Estimated by a model fitted to DFT

- diamond cubic Si, hydrogen–manganese complex (H$_{i}$–Mn$_{i}$): ML-estimated hybrid DFT (HSE06) binding energy (positive if they attract) (Fermi level at the valence band's top) 0.57 eV
- h-BN, indium–nitrogen complex (In$_{B}$–N$_{B}$): ML-hybrid DFT (HSE06) binding energy (positive if they attract) (In_B(+1) + N_B(+1) → In_B–N_B(+2)) 1.17 eV
- CuAu-type In$_{0.5}$Ga$_{0.5}$As, iron–potassium complex (Fe$_{In}$–K$_{i}$), ordered arrangement of the alloy atoms: estimated hybrid DFT (HSE06) binding energy (positive if they attract) (between neutral defects) 0.73 eV
- wurtzite GaN [P63mc], I on N's site next to Y on Ga's site: estimated hybrid DFT (HSE06) binding energy (positive if they attract) (Fermi level at mid-gap) 0.15 eV
- Ge-I, vacancy–chlorine complex (Vac$_{Ge}$–Cl$_{i}$): ML-hybrid DFT (HSE06) binding energy (positive if they attract) (Fermi level at the valence band's top) 1.9 eV
- alpha-Al$_2$O$_3$, manganese–potassium complex (Mn$_{Al}$–K$_{i}$): surrogate hybrid DFT (HSE06) binding energy (positive if they attract) (Mn_Al(+1) + K_i(+1) → Mn_Al–K_i(+2)) -0.15 eV
- monoclinic ordered Hf$_{0.5}$Zr$_{0.5}$O$_2$ [Pc, monoclinic], aluminum–phosphorus complex (Al$_{Hf}$–P$_{Hf}$), ordered arrangement of the alloy atoms: ML-hybrid DFT (HSE06) binding energy (positive if they attract) (Al_Hf(-1) + P_Hf(+1) → Al_Hf–P_Hf(0)) 0.71 eV
- alpha-quartz SiO$_2$, calcium–hafnium complex (Ca$_{Si}$–Hf$_{Si}$): ML-estimated hybrid DFT (HSE06) binding energy (positive if they attract) (Ca_Si(+1) + Hf_Si(0) → Ca_Si–Hf_Si(+1)) 0.71 eV
- cubic GaP, magnesium–tin complex (Mg$_{Ga}$–Sn$_{Ga}$): surrogate hybrid DFT (HSE06) binding energy (positive if they attract) (Mg_Ga(-1) + Sn_Ga(+1) → Mg_Ga–Sn_Ga(0)) 0.34 eV
- zinc-blende Si$_{0.5}$Ge$_{0.5}$ [F-43m, cubic], gallium–phosphorus complex (Ga$_{Ge}$–P$_{Ge}$), ordered arrangement of the alloy atoms: ML-predicted hybrid DFT (HSE06) binding energy (positive if they attract) (Ga_Ge(-1) + P_Ge(+1) → Ga_Ge–P_Ge(0)) 0.35 eV
- C [Fd-3m], B on C's site next to Se on C's site: ML-predicted hybrid DFT (HSE06) binding energy (positive if they attract) (B_C(-1) + Se_C(+1) → B_C–Se_C(0)) 1.67 eV
- zinc-blende AlAs, carbon–chromium complex (C$_{As}$–Cr$_{i}$): estimated hybrid DFT (HSE06) binding energy (positive if they attract) (C_As(-1) + Cr_i(+2) → C_As–Cr_i(+1)) 1.09 eV
- 4H-SiC [P63mc], B on Si's site next to Ge on C's site: ML-hybrid DFT (HSE06) binding energy (positive if they attract) (between neutral defects) 1.86 eV
- zinc-blende InP [F-43m], Ga on P's site next to a vacancy of In: ML-estimated hybrid DFT (HSE06) binding energy (positive if they attract) (between neutral defects) 2.6 eV
- fluorite CaF$_2$, tin–chlorine complex (Sn$_{Ca}$–Cl$_{i}$): estimated hybrid DFT (HSE06) binding energy (positive if they attract) (Sn_Ca(0) + Cl_i(-1) → Sn_Ca–Cl_i(-1)) 0.66 eV
- wurtzite ZnO [P63mc], Ba on Zn's site next to a vacancy of O: ML-estimated hybrid DFT (HSE06) binding energy (positive if they attract) (Ba_Zn(0) + v_O(+2) → Ba_Zn–v_O(+2)) 0.9 eV